Task: estimate the ML-DFT (r2SCAN) result for a neutral vacant Ta site in Zn$_3$Ta$_5$ in I4/mcm (Ta-rich).
Answer: formation enthalpy 2.61 eV

Q: What does ML-DFT (r2SCAN) give for a neutral vacant P site in Ni$_2$PO$_3$N in P$\bar{1}$ (P-rich)?
A: The formation enthalpy is 9.39 eV.

Task: estimate the ML-DFT (r2SCAN) result for a neutral vacant N site in Ta$_2$Ti$_5$N$_8$ in R$\bar{3}$m (N-rich).
Answer: formation enthalpy 2.11 eV

Task: estimate the ML-DFT (r2SCAN) result for a neutral vacant O site in V$_4$Bi$_3$LaO$_{16}$ in C222 (O-rich).
Answer: formation enthalpy 4.55 eV